| Formula | Symmetry | Method | low-frequency dielectric constant |
|---|---|---|---|
| BaLi6Np2Te2S11 | P4/n, #85 | ML-r2SCAN meta-GGA | 17.1 |
| SrTaN3 | P1, #1 | ML-r2SCAN meta-GGA | 16.5 |
| Ga8SnSi7O28 | P1, #1 | ML-r2SCAN meta-GGA | 7.8 |
| Cs2ZnSe2 | Ibam, #72 | ML-r²SCAN+rVV10 and HSE06 | 8.1 |
| TiSiTeS3 | Cm, #8 | ML-r²SCAN and r²SCAN+rVV10 | 14.4 |
| Be15CdSi16As16P16 | P-3, #147 | ML-r²SCANh | 10.3 |
| CaBi2HfO6 | P21/c, #14 | ML-r2SCAN meta-GGA | 50.8 |
| Rb2KMg2W2O8(AsO4) | P-1, #2 | ML-r²SCAN0 | 6.36 |
| CaPdO3 | Pnma, #62 | ML-r2SCAN meta-GGA | 24.6 |
| Sn2Sb2Se6 | P21/c, #14 | ML-r²SCAN and r²SCAN+rVV10 | 46.4 |
| K2V3Se8 | P4bm, #100 | ML-r²SCAN, with HSE06's ε∞ | 9.5 |
| Be15FeS16 | I-43m, #217 | ML-r2SCAN meta-GGA | 7.5 |
| Li5AlInBiO7 | C2/c | ML-HSE06 hybrid DFT | 19.8 |
| Cu2CaSiSe3S | Cm, #8 | ML-r²SCANh | 10.1 |
| Ba2MnO4 | I41/acd, #142 | ML-r²SCAN+U, with HSE06's ε∞ | 24.8 |
| CdSi40As4Au | P-3m1, #164 | ML-r²SCAN and r²SCAN+rVV10 | 13.1 |
| InGeNbO6 | P42nm, #102 | ML-r2SCAN meta-GGA | 24.0 |
| Sr2Ru7O18 | P-1, #2 | ML-PBEsol+U | 32.7 |
| K2Nb3F9 | C2/m, #12 | ML-r²SCAN and HSE06 | 5.83 |
| Mg2HfO4 | P4122 | ML-r²SCAN0 | 10.1 |
| FeAs4 | C2/c, #15 | ML-r2SCAN meta-GGA | 26.5 |
| Co(V2H5)2(SO4)2 | P-1, #2 | ML-r²SCAN+U+rVV10 and HSE06 | 7.1 |
| ZnMn2F6 | Pnnm, #58 | ML-r²SCAN+U and HSE06 | 6.8 |
| Ag2GaAlO4 | P-3m1 | ML-r2SCAN meta-GGA | 10.2 |